Estimates for ideal, clean interfaces

interface between Ga(010) and lithium niobate-structured LiNbO3(11−20) by surrogate r2SCAN+rVV10 (remark: this method failed a lab check: a work of adhesion's change between two substrates) -> ideal work of separation (W_sep) 0.8 J m⁻²
fcc Cu(110)/hexagonal MoSe2(0001) interface by surrogate r2SCAN+rVV10 (remark: this method failed a lab check: work of separation) -> separation work 1.1 J m⁻²
P-3m1 Sb2Te(0001) on Pnna BiTaO4(010) by surrogate r2SCAN+rVV10 (remark: this method failed a lab check: work of separation) -> separation work 0.2 J m⁻²
I4/mmm ZrH2(112) on Fd-3m Si(100) by surrogate r2SCAN+rVV10 (remark: this method failed a lab check: work of separation) -> separation work 2 J m⁻²
interface between Cr(110) and wolframite-structured InTaO4(−111) by surrogate r2SCAN+rVV10 (remark: this method failed a lab check: a work of adhesion's change between two substrates) -> ideal work of separation (W_sep) 2.4 J m⁻²
I4/mcm Ta5Si3(101) on P63/mmc Cr2AlC(0001) by surrogate r2SCAN+rVV10 -> separation work 5.2 J m⁻²
interface between RuAl(110) and scheelite-structured CaMoO4(112) by surrogate r2SCAN+rVV10 (remark: this method failed a lab check: a work of adhesion's change between two substrates) -> ideal work of separation (W_sep) 0.9 J m⁻²
hexagonal Ru(0001)/Chevrel-phase Mo3Te4(11-20) interface by surrogate r2SCAN+rVV10 -> separation work 2.4 J m⁻²
P6/mmm BaAg5(0001) on Pbcn MgNb2O6(100) by surrogate r2SCAN+rVV10 (remark: this method failed a lab check: work of separation) -> separation work 1.8 J m⁻²
face-centered cubic Pt(100)/tetragonal KInTe2(110) interface by surrogate r2SCAN+rVV10 (remark: this method failed a lab check: work of separation) -> separation work 2.3 J m⁻²
interface between Sc(0001) and Nb-terminated aluminium diboride-structured NbB2(0001) by surrogate r2SCAN+rVV10 (remark: this method has passed no lab check, and failed one on pairs that react) -> ideal work of separation (W_sep) 4.1 J m⁻²
C49 ZrSi2(001)/CsCl-type TbMg(110) interface by surrogate r2SCAN+rVV10 -> separation work 2.3 J m⁻²
tetragonal Y2BiO2(101)/layered LiNbO2(0001) interface by surrogate r2SCAN+rVV10 (remark: this method failed a lab check: work of separation) -> separation work 1.4 J m⁻²
Cmcm HfTe5(010) on Fm-3m HgF2(111) by surrogate r2SCAN+rVV10 (remark: this method failed a lab check: work of separation) -> separation work 0.4 J m⁻²
interface between Sn(100) and SiC(110) (zinc blende type) by surrogate r2SCAN+rVV10 (remark: this method failed its lab check) -> ideal work of separation (W_sep) 1.8 J m⁻²
interface between Cu3Au(111) and ZrO2(001) (baddeleyite type) by surrogate r2SCAN+rVV10 (remark: this method failed a lab check: a work of adhesion's change between two substrates) -> ideal work of separation (W_sep) 0.9 J m⁻²
tetragonal Sn(110)/cubic NbRuSb(110) interface by surrogate r2SCAN+rVV10 (remark: this method failed a lab check: work of separation) -> separation work 2.2 J m⁻²
tetragonal Na2HgO2(001)/monoclinic TiS3(10-1) interface by surrogate r2SCAN+rVV10 -> separation work 0.3 J m⁻²
face-centered cubic Pt(110)/orthorhombic Cs2P3(001) interface by surrogate r2SCAN+rVV10 (remark: this method failed a lab check: work of separation) -> separation work 0.7 J m⁻²
hexagonal MoSe2(0001)/rhombohedral BaTiO3(11-20) interface by surrogate r2SCAN+rVV10 -> separation work 0.3 J m⁻²
hexagonal K3P(10-10)/trigonal SnSe2(0001) interface by surrogate r2SCAN+rVV10 -> separation work 0.7 J m⁻²
cubic BaSnO3(110)/hexagonal InGaO3(0001) interface by surrogate r2SCAN+rVV10 -> separation work 1.9 J m⁻²
Pm-3m Pd3Sn(100) on I4/mmm K2UO4(001) by surrogate r2SCAN+rVV10 (remark: this method failed a lab check: work of separation) -> separation work 0.6 J m⁻²
rhombohedral PdCoO2(01-15)/orthorhombic NbB(010) interface by surrogate r2SCAN+rVV10 -> separation work 4.3 J m⁻²
kesterite-type Cu2ZnSnS4(100)/hexagonal GaN(10-10) interface by surrogate r2SCAN+rVV10 -> separation work 0.9 J m⁻²
face-centered cubic Pd(100)/trigonal NiTe2(0001) interface by surrogate r2SCAN+rVV10 -> separation work 2.4 J m⁻²
cubic LuNiSb(110)/tetragonal Cu2HgSiTe4(110) interface by surrogate r2SCAN+rVV10 -> separation work 1.3 J m⁻²
inverse perovskite Ti3InN(111)/orthorhombic BiNbO4(010) interface by surrogate r2SCAN+rVV10 (remark: this method failed a lab check: work of separation) -> separation work 2.2 J m⁻²
Fm-3m LaH2(110) on Im-3m Fe(111) by surrogate r2SCAN+rVV10 -> separation work 2 J m⁻²
trigonal SiTe2(0001)/enargite-type Cu3PSe4(010) interface by surrogate r2SCAN+rVV10 (remark: this method failed a lab check: work of separation) -> separation work 0.3 J m⁻²
trigonal Sc2C(01-11)/NaCl-type NdSb(100) interface by surrogate r2SCAN+rVV10 -> separation work 1.4 J m⁻²
CsCl-type ErMg(100)/cubic Mo3Si(100) interface by surrogate r2SCAN+rVV10 -> separation work 3.3 J m⁻²